Q: What does ML-r²SCAN+U+rVV10 give for Cs2MoBr5Cl [Fmm2]?
A: The effective mass of holes is 3.11 m0.

Q: What does ML-r²SCAN+rVV10 give for melt-quenched amorphous (Nb2O5)0.44(Al2O3)0.394(MgO)0.165 (remark: a learned potential made the glass)?
A: The tensile modulus is 102 GPa.

Task: estimate the ML-r²SCAN+rVV10 with HSE06 band edges result for a monoclinic Ta2O5 (100)/orthorhombic Bi2GeO5 (110) stack.
Answer: valence band step from Bi2GeO5 to Ta2O5 -0.83 eV

Task: estimate the ML-r²SCAN with HSE06 band edges result for a TiZn2/GaSb (110) stack (remark: this method failed a lab check).
Answer: barrier height ΦBn 0.28 eV

Task: estimate the ML-DFT (r2SCAN) result for PdPt6Sn [P-1].
Answer: shear modulus 53 GPa

Task: estimate the ML-r²SCAN+rVV10 result for NiAl(110) on ZnWO4(010) (wolframite structure) (remark: this method failed a lab check).
Answer: work of separation 0.84 J/m2

Task: estimate the ML-DFT (r2SCAN) result for Sr2InNbO6 [C2/m].
Answer: high-frequency dielectric constant 4.28

Q: What does ML-r²SCAN+rVV10 give for melt-quenched amorphous Si0.64Al0.36O1.027N0.529 (remark: a learned potential made the glass)?
A: The tensile modulus is 148 GPa.

Q: What does ML-r²SCAN+rVV10 give for a (100)-oriented Na2GaInTe4 surface [I-42m]?
A: The surface energy σ is 0.31 J/m2.

Task: estimate the ML-DFT (r2SCAN) result for FeNiGe [Cmcm].
Answer: mean linear CTE at 300 K 15.2 ppm/K

Q: What does ML-r²SCAN+rVV10 give for melt-quenched amorphous (ZnO)0.83(TeO2)0.15(SiO2)0.02 (remark: a learned potential made the glass)?
A: The tensile modulus is 78 GPa.

Q: What does ML-r²SCAN+rVV10 with HSE06 band edges give for Cc Cu2SiSe3(010) on Pnma CaSc2O4(001)?
A: The valence band step from CaSc2O4 to Cu2SiSe3 is 2.87 eV.

Task: estimate the ML-r²SCAN with HSE06's shift result for amorphous Ta34Al26Hf23Zr17 oxide (remark: a learned potential made the glass; this method failed a lab check).
Answer: predicted Tauc gap energy ET 4.93 eV

Q: What does ML-DFT (r2SCAN) give for BaPuO3 (barium plutonate) [Pmc21]?
A: The electron effective mass is 7.8 m0.

Task: estimate the ML-DFT (r2SCAN) result for amorphous Ba67In18Ga15 oxide (remark: a learned potential made the glass).
Answer: static dielectric constant 16.1

Task: estimate the ML model of a dielectric-dependent hybrid + spin-orbit coupling result for the β-Al0.5In0.25Ga1.25O3/β-AlGaO3 heterojunction, strained to β-Al0.25In0.25Ga1.5O3 (−201) (remark: this method failed a lab check).
Answer: conduction band step from β-Al0.5In0.25Ga1.25O3 to β-AlGaO3 0.49 eV

Task: estimate the ML-r²SCAN+rVV10, averaged at 300 K result for Ca2ZnSe3 [C2].
Answer: direction-averaged hole mass 1.06 m0

Q: What does ML-DFT (r2SCAN) give for Zn12Ga4OsW [Immm]?
A: The predicted E_gap is 0.00 eV.

Task: estimate the ML-r²SCAN+rVV10 with HSE06 band edges result for a L12-ordered CuAu3 (100) contact on orthorhombic PdP2O6 (010), fit 2 (remark: this method failed a lab check).
Answer: barrier height ΦBn 1.94 eV

Q: What does ML-DFT (r2SCAN) give for Hf15NbMo2Ru8Pt4 [Fmm2]?
A: The ħω_p is 3.36 eV.

Task: estimate the ML-DFT (r2SCAN) result for the (100) surface of CaY3Al4Au8 [I-4m2].
Answer: work function Φ 3.80 eV

Q: What does ML-r²SCAN+rVV10 give for KBr5 [Cm]?
A: The electron effective mass is 0.76 m0.

Task: estimate the ML model of the study of adsorption in HSE06+D4 (starting from r²SCAN's structures) result for a (210)-oriented DyCoGe surface [Pnma].
Answer: ΔE_ads of S (HSE06-D4) -2.59 eV

Q: What does ML-DFT (r2SCAN) give for melt-quenched amorphous LaO0.659N0.561 (remark: a learned potential made the glass)?
A: The static dielectric constant is 28.2.